Rough figures, taken from calculations and perturbed at random

Q: What does approximate HSE06 give for Y occupying one Hf site paired with Y substituting for Hf at nearest-neighbour distance in monoclinic HfO2 (P21/c)?
A: The pair binding energy at total charge 0 is 0.22 eV.